Within ML-r2SCAN, Ba₃In₃Sn₆Pt₂ intermetallic in Imm2 is found to have an estimated energy band gap of 0.00 eV.